| Formula | Symmetry | Case | Theory | Remark | Result |
|---|---|---|---|---|---|
| KAl2Ga2Ag3Se2S6 | P1 | temperature: 300 | ML-r²SCAN | - | mean lattice thermal conductivity with one isotope of each element at 300 K by the Boltzmann equation in r2SCAN 0.48 W/(m K) |
| ThN(100) grown on V2O5(001) | - | - | ML-r2SCAN+rVV10 | this method failed a lab check | work of separation 4.06 J/m² |
| RbAlTe2 | I4/mcm | - | ML-HSE06 | - | estimated band gap 2.56 eV |
| Sc gate on a-ZrO2, interfacial oxygen 2 nm⁻² | - | - | ML-r²SCAN | a learned potential made the glass; this method failed a lab check | effective work function 3.49 eV |
| BiCdO2Br(100) | P2_1/m | - | ML-RPBE | - | adsorption energy of C by RPBE 4.80 eV |
| KAgCuAsS4(110) | I-4 | - | ML-r2SCAN+rVV10 | - | ionization energy 4.65 eV |
| YAl2Si2BiO10 | C2/m | - | ML-r²SCAN | - | electronic permittivity 3.57 |
| RaNb2O6 | Pbam | - | ML-r²SCAN | - | electronic permittivity 4.91 |